Machine-learning estimates, not calculations

With ML-predicted r2SCAN+rVV10, we obtain for hexagonal PtSn(10-10) grown on fluorite-type PrH2(111) a W_sep of 1.5 J/m^2.

With ML-predicted r2SCAN+rVV10, we obtain for a film of CuPd(110) on YF3(010) (β-YF3 type) (remark: this method failed a lab check: a work of adhesion's change between two substrates) a W_sep of 0.5 J/m^2.

Calculations on hexagonal Hf(10-10) grown on rhombohedral B6P(10-11) with ML-predicted r2SCAN+rVV10 (remark: this method failed a lab check: work of separation) yield a W_sep of 4.8 J/m^2.

Calculations on tetragonal Ti5Si4(001) grown on hexagonal Ho(10-11) with ML-predicted r2SCAN+rVV10 yield a W_sep of 3 J/m^2.

Calculations on rhombohedral Ni3Se2(10-11) grown on cubic SrF2(110) with ML-predicted r2SCAN+rVV10 (remark: this method failed a lab check: work of separation) yield a W_sep of 0.4 J/m^2.

Calculations on rock-salt KI(110) grown on cubic TiPtGe(110) with ML-predicted r2SCAN+rVV10 yield a W_sep of 0.8 J/m^2.

With ML-predicted r2SCAN+rVV10, we obtain for cubic Sc3InN(100) grown on tetragonal VNi3(101) a W_sep of 4.1 J/m^2.

Calculations on C15 YRh2(100) grown on orthorhombic YGe3(010) with ML-predicted r2SCAN+rVV10 yield a W_sep of 3.4 J/m^2.

With ML-predicted r2SCAN+rVV10, we obtain for orthorhombic TiGe2(111) grown on tetragonal Co2B(101) a W_sep of 3.5 J/m^2.

Calculations on cubic Sr3SnO(110) grown on trigonal AgScSe2(10-12) with ML-predicted r2SCAN+rVV10 (remark: this method failed a lab check: work of separation) yield a W_sep of 0.9 J/m^2.

With ML-predicted r2SCAN+rVV10, we obtain for tetragonal MnAl(001) grown on hexagonal AuSn(10-11) a W_sep of 2.7 J/m^2.

With ML-predicted r2SCAN+rVV10, we obtain for L10 NbIr(101) grown on β-BeO2H2(101) (remark: this method failed a lab check: work of separation) a W_sep of 1 J/m^2.

Calculations on L12 ThRh3(111) grown on cubic TmAu(100) with ML-predicted r2SCAN+rVV10 yield a W_sep of 3.5 J/m^2.

Calculations on a film of Ca(111) on B-terminated NbB2(0001) (aluminium diboride type) with ML-predicted r2SCAN+rVV10 (remark: this method has passed no lab check, and failed one on pairs that react) yield a W_sep of 3.2 J/m^2.

Calculations on tetragonal MnPd(101) grown on TiO2(100) (P4_2/mnm) with ML-predicted r2SCAN+rVV10 (remark: this method failed a lab check: work of separation) yield a W_sep of 1.2 J/m^2.

Calculations on rhombohedral Ag3AsSe3(11-20) grown on cubic C(110) with ML-predicted r2SCAN+rVV10 yield a W_sep of 1.5 J/m^2.

With ML-predicted r2SCAN+rVV10, we obtain for cubic LaRu2(100) grown on body-centered tetragonal In(110) a W_sep of 2.4 J/m^2.

Calculations on Pm-3m MgAg(111) on R-3m BaNiF6(11-20) with ML-predicted r2SCAN+rVV10 (remark: this method failed a lab check: work of separation) yield a W_sep of 4.2 J/m^2.

Calculations on Pmmn Ag3Sn(001) on P213 RhSi(111) with ML-predicted r2SCAN+rVV10 yield a W_sep of 2.3 J/m^2.

Calculations on cubic BeS(111)A grown on rhombohedral TlErS2(0001) with ML-predicted r2SCAN+rVV10 yield a W_sep of 0.3 J/m^2.

With ML-predicted r2SCAN+rVV10, we obtain for orthorhombic Pd3B(001) grown on monoclinic ZnAs2(100) (remark: this method failed a lab check: work of separation) a W_sep of 1.5 J/m^2.

With ML-predicted r2SCAN+rVV10, we obtain for Pnma Ru4Si3(010) on P63/mmc Ru(10-10) a W_sep of 4.9 J/m^2.

With ML-predicted r2SCAN+rVV10, we obtain for Im-3m Fe(110) on P4/nmm LaCuOS(001) (remark: this method failed a lab check: work of separation) a W_sep of 1.9 J/m^2.

With ML-predicted r2SCAN+rVV10, we obtain for chalcopyrite CuBS2(110) grown on cubic CaSe(100) a W_sep of 0.3 J/m^2.